ML estimates for materials that may not exist (not first-principles results).

[an ML model of the study of adsorption in HSE06 (starting from r²SCAN's structures)] cubic Ni7MgHf4O16(100) surface (Fd-3m): adsorption energy E_ads of OH calculated with the HSE06 hybrid functional = 0.5 eV
[ML-r²SCAN with hybrid band edges] amorphous Er0.9Sc0.1O0.91N0.39 deposited on 4H-SiC (remark: a learned potential made the glass; this method failed a lab check; 4f levels left out): conduction band offset (Er0.9Sc0.1O0.91N0.39 relative to 4H-SiC) = -0.3 eV